Machine-learning estimates, not calculations

Formula & Symmetry & System & Functional & Result \\
\hline
SiC & P63mc & vacancy-assisted In on C sites (with V_C) [-1], 4H & ML-estimated r2SCAN & migration barrier 5.39 eV \\
Ge & Fd-3m & 0 state of the interstitial Mn atom, diamond-cubic & ML-predicted HSE06 & migration enthalpy 0.32 eV \\
CoSi2 & - & Au_Si-V_Si pair, fluorite-type & ML-predicted r2SCAN & energy barrier for diffusion (excluding formation) 1.77 eV \\
ZnS & F-43m & niobium hopping via vacancies, zinc-blende, on Zn's site, paired with a vacancy of Zn, charge -1 & estimated HSE06 & activation energy for migration 1.7 eV \\